formula	functional	remark	result
InAs₀.₉₃₇₅P₀.₀₆₂₅/In₀.₁₈₇₅Al₀.₆₈₇₅Ga₀.₁₂₅As, coherently strained to (110)-oriented Ge	ML-HSE06 with spin–orbit coupling	this method failed a lab check	conduction band lineup (In₀.₁₈₇₅Al₀.₆₈₇₅Ga₀.₁₂₅As measured from InAs₀.₉₃₇₅P₀.₀₆₂₅) 0.76 eV
AlSb/In₀.₆₂₅Al₀.₃₁₂₅Ga₀.₀₆₂₅As₀.₈₁₂₅Sb₀.₁₈₇₅, coherently strained to (110)-oriented GaSb	ML-HSE06 with spin–orbit coupling	this method failed a lab check	conduction band lineup (In₀.₆₂₅Al₀.₃₁₂₅Ga₀.₀₆₂₅As₀.₈₁₂₅Sb₀.₁₈₇₅ measured from AlSb) -1.06 eV
Si₀.₃₇₅Ge₀.₆₂₅/Si₀.₉₃₇₅Ge₀.₀₆₂₅, coherently strained to (001)-oriented Ge	ML-HSE06 with spin–orbit coupling	this method failed a lab check	conduction band lineup (Si₀.₉₃₇₅Ge₀.₀₆₂₅ measured from Si₀.₃₇₅Ge₀.₆₂₅) -0.51 eV
GaAs₀.₃₁₂₅Sb₀.₆₈₇₅/AlP, coherently strained to (001)-oriented In₀.₁₂₅Al₀.₈₇₅P	ML-HSE06 with spin–orbit coupling	this method failed a lab check	conduction band lineup (AlP measured from GaAs₀.₃₁₂₅Sb₀.₆₈₇₅) -0.32 eV
MgS/In₀.₅₆₂₅Al₀.₄₃₇₅P, coherently strained to (001)-oriented InP	ML-HSE06 with spin–orbit coupling	this method failed a lab check	conduction band lineup (In₀.₅₆₂₅Al₀.₄₃₇₅P measured from MgS) -0.47 eV
In0.625Ga0.375As0.8125P0.1875/AlAs on AlAs(001)	ML-HSE06 with spin–orbit coupling	this method failed a lab check	conduction band lineup (AlAs measured from In₀.₆₂₅Ga₀.₃₇₅As₀.₈₁₂₅P₀.₁₈₇₅) 0.53 eV
GaP₀.₂₅Sb₀.₇₅/Al₀.₅₆₂₅Ga₀.₄₃₇₅As₀.₆₈₇₅Sb₀.₃₁₂₅, coherently strained to (001)-oriented InP	ML-HSE06 with spin–orbit coupling	this method failed a lab check	conduction band lineup (Al₀.₅₆₂₅Ga₀.₄₃₇₅As₀.₆₈₇₅Sb₀.₃₁₂₅ measured from GaP₀.₂₅Sb₀.₇₅) 0.12 eV
In0.1875Ga0.8125As0.625Sb0.375/In0.4375Al0.1875Ga0.375As0.75Sb0.25 on GaAs0.5Sb0.5(001)	ML-HSE06 with spin–orbit coupling	this method failed a lab check	conduction band lineup (In₀.₄₃₇₅Al₀.₁₈₇₅Ga₀.₃₇₅As₀.₇₅Sb₀.₂₅ measured from In₀.₁₈₇₅Ga₀.₈₁₂₅As₀.₆₂₅Sb₀.₃₇₅) 0.00 eV
Al0.5Ga0.5Sb/In0.3125Al0.6875As0.875P0.125 on GaAs(110)	ML-HSE06 with spin–orbit coupling	this method failed a lab check	conduction band lineup (In₀.₃₁₂₅Al₀.₆₈₇₅As₀.₈₇₅P₀.₁₂₅ measured from Al₀.₅Ga₀.₅Sb) 0.24 eV
InAs₀.₈₁₂₅P₀.₁₈₇₅/AlSb, coherently strained to (110)-oriented GaSb	ML-HSE06 with spin–orbit coupling	this method failed a lab check	conduction band lineup (AlSb measured from InAs₀.₈₁₂₅P₀.₁₈₇₅) 1.37 eV
InP/GaP on Al0.625Ga0.375Sb(001)	ML-HSE06 with spin–orbit coupling	this method failed a lab check	conduction band lineup (GaP measured from InP) -0.14 eV
In₀.₃₁₂₅Ga₀.₆₈₇₅As₀.₇₅Sb₀.₂₅/Hg₀.₃₁₂₅Zn₀.₆₈₇₅S, coherently strained to (110)-oriented InP	ML-HSE06 with spin–orbit coupling	this method failed a lab check	conduction band lineup (Hg₀.₃₁₂₅Zn₀.₆₈₇₅S measured from In₀.₃₁₂₅Ga₀.₆₈₇₅As₀.₇₅Sb₀.₂₅) -0.24 eV
In0.125Ga0.875As/Al0.25Ga0.75As on GaAs0.875Sb0.125(001)	ML-HSE06 with spin–orbit coupling	this method failed a lab check	conduction band lineup (Al₀.₂₅Ga₀.₇₅As measured from In₀.₁₂₅Ga₀.₈₇₅As) 0.32 eV
In₀.₃₇₅Ga₀.₆₂₅P₀.₅Sb₀.₅/In₀.₃₇₅Al₀.₅₆₂₅Ga₀.₀₆₂₅As₀.₇₅P₀.₂₅, coherently strained to (110)-oriented InP	ML-HSE06 with spin–orbit coupling	this method failed a lab check	conduction band lineup (In₀.₃₇₅Al₀.₅₆₂₅Ga₀.₀₆₂₅As₀.₇₅P₀.₂₅ measured from In₀.₃₇₅Ga₀.₆₂₅P₀.₅Sb₀.₅) 0.02 eV
In₀.₁₂₅Al₀.₇₅Ga₀.₁₂₅N/Al₀.₇₅Ga₀.₂₅N, coherently strained to (10−10)-oriented Al₀.₂₅Ga₀.₇₅N	ML-HSE06 with spin–orbit coupling	this method failed a lab check	conduction band lineup (Al₀.₇₅Ga₀.₂₅N measured from In₀.₁₂₅Al₀.₇₅Ga₀.₁₂₅N) 0.43 eV
GaAs₀.₂₅Sb₀.₇₅/Hg₀.₆₈₇₅Mg₀.₃₁₂₅Se, coherently strained to (001)-oriented InP	ML-HSE06 with spin–orbit coupling	this method failed a lab check	conduction band lineup (Hg₀.₆₈₇₅Mg₀.₃₁₂₅Se measured from GaAs₀.₂₅Sb₀.₇₅) -0.96 eV